gold (001) deposited on sodium chloride (110) (rock salt type) by ML-r²SCAN+rVV10 (remark: this method failed a lab check) → work of separation 0.51 J/m²
amorphous Se₀.₆₃Si₀.₂₃Ge₀.₀₈Sb₀.₀₆ by ML-r²SCAN+rVV10 (remark: a learned potential made the glass) → formation energy -0.32 eV/atom
Nb₅Sn₃Zn (space group No. 193) by ML-r2SCAN → bulk modulus 159 GPa
P63/mmc Nb4AlC3(0001) on R-3m Ba3Nb2O8(0001) by ML-r²SCAN+rVV10 with HSE06 band edges (remark: this method failed a lab check) → electron barrier 0.98 eV
Mn (manganese) (space group No. 217), dilute Si impurity by ML-r2SCAN → heat of solution from its element -0.95 eV
BiInO₃ (bismuth indate) (space group No. 62) by ML-r2SCAN → electronic permittivity by r2SCAN 5.82
amorphous Ge62Zn15Te13Ga10 oxide by ML-r²SCAN+rVV10 (remark: a learned potential made the glass) → density 4.44 g/cm³
amorphous Ti₀.₅₆Zn₀.₃₁Sc₀.₁₃O₁.₆₂ by ML-r²SCAN+rVV10 (remark: a learned potential made the glass) → density 4.38 g/cm³
Sr₂NiWO₆ (strontium nickel tungstate) (space group No. 14), (10-1) face, from the bulk band edges by ML-HSE06 → ionization energy 7.19 eV
Al₄Fe₅Mn₇ (space group No. 160) by ML-PBEsol → energy of formation -0.16 eV/atom
amorphous zirconia with a WLa metal gate by ML-r2SCAN (remark: a learned potential made the glass) → unrelaxed work of separation 3.30 J/m²
CoGaMn (10-11) (space group No. 194) by an ML model of the study of adsorption in HSE06+D4 (starting from r²SCAN's structures) → adsorption energy of CO by HSE06+D4 -2.04 eV
Na₂Pd₂Se₄U (100) (space group No. 25) by ML-PBEsol → surface energy 0.40 J/m2
lead (001) deposited on sodium chloride (001) (rock salt type) by ML-r²SCAN+rVV10 (remark: this method failed a lab check) → work of separation 0.22 J/m²
As₂Cd₄K₃P₂Rb (space group No. 2) by ML-r²SCAN+rVV10 → energy of formation -0.49 eV/atom
amorphous Ca₀.₇₈Ti₀.₁₉Zr₀.₀₃Ox by ML-r²SCAN+rVV10 (remark: a learned potential made the glass) → Young's modulus 77 GPa
GdSnTe (space group P4/nmm) by ML-r²SCAN+rVV10 → shear modulus 34.4 GPa
LaCuSe2 (space group P21/c), Mg on Cu's site by ML-HSE06 (remark: further charges may be stable) → transition level above valence band (+1/0) 1.77 eV
As₄CdIn₄Te (11-20) (space group No. 160) by ML-r²SCAN+rVV10 → ionization energy 5.19 eV
BeCdS₄Zn₂ (space group No. 36), neutral sulfur vacancy (VS), in the sulfur-rich limit by ML-r2SCAN → defect formation energy 3.17 eV
platinum (111) (Fm-3m)/BaMg₂P₂ (0001) (P-3m1) junction, fit 2 by ML-r²SCAN+rVV10 (remark: this method failed a lab check) → work of separation 2.25 J/m²
Cu₂MgSSiTe₃ (space group No. 8), lithium-on-magnesium substitution (LiMg) by ML-HSE06 (remark: further charges may be stable) → transition level above valence band (0/-1) 0.06 eV
amorphous hafnium silicate with a crystalline MoAlC₂ metal gate by ML-r2SCAN (remark: a learned potential made the glass; this method failed a lab check) → effective work function 4.07 eV
BaAl2F8 (space group P-3m1) by ML-r2SCAN → hole mass 7.5 m_e